Calculated results with some random noise added

## HfO2 in Pca21, Sr atom occupying a Hf site next to the O vacancy
approximate HSE06 results
association energy for Sr_Hf(-2) + v_O(0) → Sr_Hf–v_O(-2): 0.61 eV